According to ML-HSE, Pt2Te7O17Cl2 (P2/c) has a predicted band gap of 3.1 eV. At the ML-HSE level, As$_{2}$F$_{20}$HfMo (P$\bar{1}$, no. 2) shows a predicted band gap of 4.7 eV. At the ML-HSE level, S$_{3}$TeTh$_{2}$ (Pmn2$_{1}$, no. 31) shows a predicted band gap of 1.0 eV. At the ML-HSE level, BeAsH5Cl2 (P-1) shows a predicted band gap of 5.8 eV.